Approximate values from a learned model for real and hypothetical materials (not first-principles results).

ML-r²SCAN gives Zn5Al3 (Cmmm) an energy of formation of 0.0 eV/atom. ML-r²SCAN predicts that amorphous Fe57Co34Al9 alloy (remark: a learned potential made the glass) has a formation energy of 0.0 eV/atom. ML-r²SCAN+D4 gives the (0001) surface of InZr4Se8 (R-3m) a surface energy of 0.1 J/m2. ML-r²SCAN gives a dilute Mg solute in Cu (Fm-3m) a heat of solution from its element of 0.1 eV. ML-r²SCAN+D4 predicts that Sc2Te2S (Pbcn) has a shear modulus of 29 GPa. ML-r²SCAN+rVV10 gives Ba6Pd2Ge (Fmmm) a plasma frequency of 2.1 eV. ML-r²SCAN+rVV10 with HSE06 band edges predicts that the CoSi2(111)/single-layer GeSe contact (remark: this method failed a lab check) has an electron barrier of 1.2 eV. ML-r²SCAN+rVV10 with HSE06 band edges gives the cubic Dy2O3(110)/cubic CsPbF3(100) interface (remark: 4f levels left out) a valence offset (film less substrate) of -1.7 eV. ML-r²SCAN predicts that La2Ag2GeSi (P-6m2) has an energy of formation of -0.7 eV/atom. ML-r²SCAN predicts that a dilute W dopant in bcc Nb has a heat of solution from its element of 0.0 eV. ML-r²SCAN predicts that a-Ge30Sb63Ta7 (remark: a learned potential made the glass) has a static dielectric constant of 32. ML-r²SCAN+rVV10 gives the Tl(0001)/Ta-terminated Ta2N(10−11) (ε-Fe2N type) interface (remark: this method failed a lab check) a work of separation of 2.4 J/m². ML-r²SCAN+rVV10 with HSE06 band edges gives the Ta(110)/CaZrO3(001) (orthorhombic perovskite type) interface an electron barrier of 1.1 eV. ML-r²SCAN with HSE06's shift gives amorphous Zn54Sn19Si16Hf11 oxide (remark: a learned potential made the glass; this method failed a lab check) a predicted Tauc gap of 3.2 eV. an ML model of a dielectric-dependent hybrid + SOC predicts that the β-Ga1.5In0.5O3/β-Ga1.75Al0.25O3 interface, coherently strained to (−201)-oriented β-Ga2O3 (remark: this method failed a lab check) has a hole barrier from the first layer into the second of 0.3 eV. ML-HSE06 on a learned potential's paths gives La migration by the interstitial mechanism in La2Te3 (Fddd) (charge: 3, path: the easiest) a migration barrier of 1.6 eV. ML-r²SCAN+rVV10 predicts that amorphous In22Ag21Se57 (remark: a learned potential made the glass) has a formation energy of -0.3 eV/atom. ML-r²SCAN predicts that amorphous 27.1Al2O3–49.6SiO2–23.3Y2O3 (mol%) (remark: a learned potential made the glass) has a formation energy of -3.3 eV/atom. ML-r²SCAN predicts that KBaLi3NbZnF12 (I-4c2) has a predicted band gap of 1.0 eV. ML-r²SCAN gives Cr on AlN(0001) an interface energy of 3.2 J/m². ML-r²SCAN+rVV10 gives the Sb(0001)/Ti-terminated TiB2(0001) (aluminium diboride type) interface (remark: this method failed a lab check) a work of separation of 2.3 J/m². ML-r²SCAN gives the (0001) surface of AuRhTe2 (R-3m) a work function of 4.8 eV. ML-r²SCAN+rVV10 predicts that cubic CuI(110) covered by bcc Na(110), lattice match 2 (remark: this method failed a lab check) has a work of separation of 0.7 J/m². ML-r²SCAN with hybrid band edges gives amorphous Sc0.8Al0.2O1.5 on monolayer WS2 (remark: a learned potential made the glass; this method failed a lab check) an electron barrier of 2.4 eV. ML-r²SCAN+rVV10 gives amorphous 56.5Al2O3–38.7HfO2–4.8P2O5 (mol%) (remark: a learned potential made the glass) a Young's modulus of 146 GPa. ML-HSE predicts that monoclinic Rb2MoO4 (remark: without LO-TO splitting) has a top optical phonon of 926 cm-1. ML-HSE06 + SOC gives Si/Cd0.125Mg0.875S0.9375Se0.0625 on In0.375Ga0.625As(001) (remark: this method failed a lab check) an electron barrier from the first layer into the second of 0.9 eV. ML-r²SCAN with HSE06 band edges gives Cr3Ge deposited on Ga2AsP(001) (remark: this method failed a lab check) an electron barrier of 1.1 eV. ML-r²SCAN+rVV10 predicts that trigonal GeO2(01-11) covered by orthorhombic BaZnOS(001), lattice match 2 (remark: this method failed a lab check) has a work of separation of 1.5 J/m². ML-r²SCAN on a learned potential's paths gives S vacancy (V_S) diffusion in FeS2 (Pa-3) (path: the easiest) a migration barrier of 2.2 eV. an ML model of the study of a defect (r²SCAN, against HSE06's band edges) gives Al on Ge's site in In4GeSe4 (Pa-3) (remark: further charges may be stable) a defect's formation energy in mid-gap, under the growth that favours it of 0.9 eV. an ML model of a learned potential predicts that amorphous 40.3La2O3–38.7SiO2–16.1Al2O3–4.8Sc2O3 (mol%) has a density of 4.8 g/cm³.